None of the values below was calculated or measured; each is a machine-learned estimate of what the named method would yield. Some random noise has been added.

Entry for an interface between amorphous Y2Zr2O7 and Si3Ge(001) containing the Be_Si substitutional defect (remark: an idealized interface; a learned potential made the glass): surrogate r2SCAN bulk-to-interface transfer energy (dopant energy at the best interface site minus that in the semiconductor) = -1.13 eV.
If you need the segregation energy (dopant energy at the best interface site minus that inside the semiconductor) for a single Mo interstitial in the interfacial region of BaGe6/Si(110) (remark: an idealized interface), surrogate r2SCAN gives -1.0 eV.
This section concerns the Ta interstitial at the interface of Ge(111) with an overlayer of TaGe2 (CrSi2 type) (remark: an idealized interface), whose best-site segregation energy in surrogate r2SCAN is -3.58 eV.
System: Zr5Si3 on Si(111) with As on a host lattice site at the interface (remark: an idealized interface); functional: surrogate r2SCAN; dopant segregation energy: -1.04 eV.
Surrogate r2SCAN puts the bulk-to-interface transfer energy (dopant energy at the best interface site minus that in the semiconductor) for Be on the Ge sublattice at an interface site in the TiN (rock salt)/Ge(110) stack (remark: an idealized interface) at -0.7 eV.
The surrogate r2SCAN data give the segregation energy (final minus initial energy as the dopant leaves the semiconductor interior for the best interface site) for Ni at an interstitial site at the buried interface of FeGe-covered Ge(110) (remark: an idealized interface) as -1.6 eV.
Surrogate r2SCAN | the B_Si substitutional defect at the interface of Si(111) with an overlayer of V3Ge (remark: an idealized interface) | segregation energy per atom (most stable interface position minus a position inside the semiconductor) | about -1.13 eV
The value we adopt for the surrogate r2SCAN segregation energy per dopant atom of a single Sc interstitial at the Ge(001) face beneath a layer of TiAl2 (remark: an idealized interface) is -2.0 eV.
If surrogate r2SCAN is used for one Sc atom in an interstitial position at the Lu5Si3/Si(001) interface (remark: an idealized interface), the resulting interfacial segregation energy is -2.7 eV.
Based on surrogate r2SCAN, the interfacial dopant segregation energy for an interface between amorphous Y0.6B0.4O1.5 and Si(001) containing substitutional B on the Si site (remark: an idealized interface; a learned potential made the glass) is estimated at -0.1 eV.
Property: best-site segregation energy; system: W on Ge(001) with a substitutional Be atom at the interface (remark: an idealized interface); surrogate r2SCAN value: about -0.7 eV.
For the bulk-to-interface transfer energy (dopant energy at the best interface site minus that in the semiconductor) for the vanadium interstitial at the plane of contact between MoAl5 and Si(111) (remark: an idealized interface), the surrogate r2SCAN value is -1.8 eV.
For an interstitial Au atom in the interfacial region of Ta5B6/Si(110) (remark: an idealized interface), the segregation energy per dopant atom expected from surrogate r2SCAN is -2.26 eV.
Checked the surrogate r2SCAN segregation energy for Ni at an interstitial site at the interface that Ge(111) forms with PtGe2 (CaCl2 type) (remark: an idealized interface) and got -1.33 eV.
